Output of a DFT surrogate for materials that may not exist (not simulated directly):

Ga$_{3}$Ru$_{2}$Ni (space group #65)
functional: ML-r2SCAN meta-GGA
imaginary part of the interband dielectric function at 1.5 eV: 19.3